Estimates from a network trained on simulations for real and hypothetical materials.

[ML-r2SCAN meta-GGA] NdTi6Fe10Ge4Mo8 [Fm-3m]: modulus of elasticity in shear = 88 GPa
[ML-r²SCAN+rVV10] bilayer NbVTe3 (remark: this method failed a lab check): W_sep = 0.34 J/m^2